Ni2Pd5Zr (#55) by ML-r2SCAN -> ħω_p 3.3 eV
Nb3O4Ti (#2) by ML-r²SCAN+U -> compression modulus 211 GPa
Sb-Se-Si-Te glass (35 at.% Se, 21 at.% Si and 8 at.% Te, balance Sb) by ML-r²SCAN+D3 (remark: a learned potential made the glass) -> energy of formation per atom -0.1 eV atom⁻¹
GaAs0.625P0.1875Sb0.1875/In0.125Ga0.875As0.3125P0.6875, coherently strained to (001)-oriented Si0.5Ge0.5 by ML-HSE06+SOC (remark: this method failed a lab check) -> conduction band offset (second layer relative to the first layer) 0.1 eV